Estimates from a network trained on simulations for possibly hypothetical materials

Crystal  Symmetry  Theory  Estimated VBM–CBM gap [eV]
LaRh5Se10  P1  ML-HSE06  0.6
LaScO2  R-3m  ML-HSE06  0.0
ThCdAsN  R-3m  ML-HSE06  1.4
CdSr(NH<sub>2</sub>)F<sub>3</sub>  Cmc2<sub>1</sub>, No. 36  ML-HSE06  4.3
Ag<sub>16</sub>FeAl<sub>7</sub>B<sub>8</sub>O<sub>32</sub>  P-1, No. 2  ML-GW (G0W0 from HSE06)  2.9
In(GeO3)F  P21/m  ML-HSE06  3.8
Mo<sub>2</sub>Ti<sub>3</sub>Sn<sub>5</sub>O<sub>15</sub>  Pmm2, No. 25  ML-HSE06  1.6
TlScF<sub>6</sub>  R-3, No. 148  ML-HSE06  5.9
Rb<sub>3</sub>Na<sub>5</sub>Ba<sub>4</sub>O<sub>8</sub>  P-3m1, No. 164  ML-HSE06  3.5
Sr<sub>2</sub>CuZrO<sub>6</sub>  C2/m, No. 12  ML-HSE06  0.6
Eu<sub>2</sub>HfO<sub>4</sub>  C2/m, No. 12  an ML model of an optimally tuned hybrid with spin-orbit coupling  1.9
Ti<sub>7</sub>Ge<sub>7</sub>Pb<sub>2</sub>O<sub>32</sub>  P1, No. 1  ML-HSE06  3.4
Y<sub>6</sub>Sn<sub>2</sub>SiSe<sub>3</sub>  C2/m, No. 12  ML-HSE06  0.0
ordered Ge<sub>0.5</sub>Si<sub>0.5</sub>N  Pmc2<sub>1</sub>, No. 26  ML-DD-r2SCANH with spin-orbit coupling  2.6
CaTl<sub>2</sub>Y<sub>2</sub>  Cmcm, No. 63  ML-HSE06  0.0
I<sub>2</sub>Cl<sub>5</sub>F<sub>5</sub>  R-3m, No. 166  ML-HSE06  3.4
AcAg<sub>3</sub>Co<sub>4</sub>Se<sub>12</sub>  Im-3, No. 204  ML-HSE06  0.0
BaTi<sub>8</sub>W<sub>3</sub>O<sub>22</sub>  R3, No. 146  ML-HSE06  1.1
Y<sub>8</sub>Ga<sub>7</sub>RhO<sub>24</sub>  P-1, No. 2  ML-HSE06  4.1
C<sub>22</sub>H<sub>22</sub>Ag<sub>2</sub>N<sub>8</sub>O<sub>6</sub>Ba<sub>2</sub>  P-1, No. 2  ML-HSE06  4.1
ZnO4H8F2  C2/m  ML-HSE06 with spin-orbit coupling  6.8
NO<sub>2</sub>F  Aea2, No. 41  ML-HSE06  6.5
Mo<sub>4</sub>Sc<sub>3</sub>N<sub>8</sub>  P4<sub>1</sub>32, No. 213  ML-HSE06  0.0
Cs<sub>2</sub>AgH<sub>3</sub>  Cm, No. 8  ML-HSE06  3.2